Predictions of a model fitted to DFT for real and hypothetical materials:

ML-HSE06+SOC predicts that Si0.96875Ge0.03125/Si0.71875Ge0.1875Sn0.09375 on Si0.5Ge0.5(110) (remark: this method failed a lab check) has a hole barrier from the first layer into the second of -0.32 eV.
ML-HSE06+SOC predicts that the Zn0.9375Cd0.0625Se0.1875Te0.8125/AlAsSb (Sb fraction 0.5) heterojunction grown on GaSb(001) (remark: this method failed a lab check) has an electron barrier from the first layer into the second of -0.11 eV.
ML-r2SCAN gives La6ZnSi2 in No. 71 a predicted band gap of 0.00 eV.
ML-r2SCAN+U and HSE06 gives Sr2ScFe2IrO8 in No. 5 an electronic permittivity of 4.79.
ML-r2SCAN gives LiBiS2 in No. 227 an electronic permittivity by r2SCAN of 8.7.
ML-r2SCAN gives the KAgO2(001) surface in No. 12 an ionization energy of 2.90 eV.
ML-r2SCAN predicts that Sc9MgIn2 in No. 123 has a shear modulus of 39.0 GPa.
ML-r2SCAN+rVV10 gives CrSb2S6 in No. 12 a shear modulus of 20.3 GPa.
ML-r2SCAN predicts that the Mg2SiO5(100) surface in No. 44 (from the bulk band edges) has an ionization energy of 6.64 eV.
ML-r2SCAN predicts that HfNi6Zn in No. 12 has a plasma frequency of 3.24 eV.
ML-r2SCAN gives a neutral copper vacancy in Cu2BeGeSe4 in No. 82 (in the copper-rich limit) a formation energy of 0.31 eV.
ML-r2SCAN+rVV10 predicts that a-Ti-Zr-Al-O (cation ratio Ti:Zr:Al = 51:38:11) (remark: a learned potential made the glass) has a density of 4.52 g/cm³.